Values estimated by a neural network (not simulated directly)

- non-crystalline Ti0.52La0.38Ge0.1O1.81: ML-r2SCAN+rVV10 (remark: a learned potential made the glass) formation energy per atom (E_form) -3.39 eV per atom
- a-Ta0.58Hf0.35Ni0.07: ML-r²SCAN (remark: a learned potential made the glass) formation energy per atom (E_form) 0.10 eV per atom